Output of a DFT surrogate for materials that may not exist (not first-principles results)

[ML-r²SCAN] Y2IrAgC [P4/mmm]: reflectance at a wavelength of 633 nm = 45.2 %
[ML-r²SCAN] ordered Si0.25Ge0.75Ni3 [P4/mmm]: reflectance at a wavelength of 633 nm = 70.3 %